crystal & space group & system & functional & remark & result \\
\hline
Sr2NbN3 & C2/c & S on N's site & ML-HSE06 & further charges may be stable & transition level above valence band (+1/0) 2.40 eV \\
a-Ge$_{0.8}$Si$_{0.2}$O$_2$ on top of Ge$_7$Sn & - & - & ML-r2SCAN with hybrid band edges & a learned potential made the glass; this method failed a lab check & electron barrier 2.22 eV \\
tetragonal AlAs$_5$O$_{10}$Sn & No. 121 & diffusion of interstitial aluminum, ion charge: 2, path: the easiest & ML-r2SCAN on a learned potential's paths & - & migration barrier 1.29 eV \\
amorphous Si33Al29Sr24Zr14 oxynitride with 44% N & - & - & ML-r2SCAN+rVV10 & a learned potential made the glass & formation energy -2.37 eV/atom \\
rhombohedral Ba$_2$Co$_2$O$_6$Pa & No. 166 & - & ML-r2SCAN+U & - & electron effective mass 5.9 electron masses \\
amorphous Fe41Co52B7 & - & - & ML-r2SCAN & a learned potential made the glass; the modulus is about 15% above a fully relaxed glass's & Young's modulus 158 GPa \\
triclinic Bi$_4$MgO$_{28}$P$_8$ & No. 1 & - & ML-r2SCAN & - & formation energy -2.09 eV per atom \\
monoclinic I$_6$Mg$_2$Sn & No. 12 & - & ML-HSE06 & - & estimated band gap 3.07 eV \\
Zn2Si & Fm-3m & - & ML-r2SCAN & - & mean lattice thermal conductivity with one isotope of each element at 300 K by the Boltzmann equation in r2SCAN 6.9 W/(m K) \\
(310)-oriented orthorhombic AsCs$_2$Ga$_3$KN$_3$ surface & No. 44 & - & ML-r2SCAN+rVV10 & - & surface energy 0.46 J/m² \\
Ga(010) on MoSi2(101) (molybdenum disilicide structure) & - & - & ML-r2SCAN+rVV10 & this method failed a lab check & work of separation 2.37 J/m² \\
Hf(0001) in contact with Li$_2$SiO$_3$(100) (lithium metasilicate type) & - & - & ML-r2SCAN+rVV10 with HSE06 band edges & - & electron barrier 1.98 eV \\